{"formula": "WSc2O6", "sg": "P21/c", "xc": "ML-DFT (r2SCAN)", "valence-band hole effective mass [m0]": 4.4}
{"formula": "Y2SiS", "sg": "I41/amd", "xc": "ML-r2SCAN+rVV10", "elastic shear modulus [GPa]": 55}